# Surrogate-model predictions for possibly hypothetical materials (not calculations)

Zr4Sc3Ga5Cu4 [P4/mmm], (112) surface
functional: ML-RPBE
adsorption energy of H by RPBE: -1.00 eV

In3GaP4 [P-43m], In diffusing interstitially, ion charge: 3, path: the easiest
functional: ML-r2SCAN on a learned potential's paths
migration barrier: 0.92 eV

HgMgS2 [P2]
functional: ML-r2SCAN+rVV10
remark: without LO-TO splitting
highest zone-center phonon: 366 cm⁻¹

yttrium orthoarsenate [I41/amd]
functional: ML-DD-RSH-CAM with spin-orbit coupling
estimated band gap: 8.21 eV

YLaNa2S4 [P2/m]
functional: ML-HSE
estimated band gap: 3.17 eV

interface of ZnxCd1−xSe (x = 0.4375) with Zn0.0625Cd0.3125Mg0.625Se, pseudomorphic on InP(001)
functional: ML-HSE06 with spin–orbit coupling
remark: this method failed a lab check
hole barrier from the first layer into the second: 0.46 eV

Os2ErSi2 [I4/mmm]
functional: ML-r²SCAN
phonon-limited resistivity at 300 K: 17.7 μΩ cm

Sr3P4 [Fdd2], C dopant on a P site
functional: ML-r2SCAN+rVV10 with HSE06 band edges
remark: further charges may be stable
transition level above valence band (0/-1): 1.23 eV

Ir2CrLiO6 [C2/c], Cr on the Ir site, growth conditions most conducive to defect formation
functional: ML-r2SCAN with HSE06 band edges
remark: further charges may be stable
formation energy with Fermi level in mid gap: 0.31 eV

PdNbSi [Pnma], paired Nb-on-Pd and Pd-on-Nb antisites, charge: 0
functional: ML-r²SCAN
energy to exchange two nearby atoms: 1.45 eV

AlGaAs2(001) covered by Y2Au
functional: ML-r2SCAN with HSE06 band edges
remark: this method failed a lab check
electron barrier: 0.44 eV

Fe8Tl5S10(130) surface [I4/m], from the bulk band edges
functional: ML-HSE
ionization energy: 5.02 eV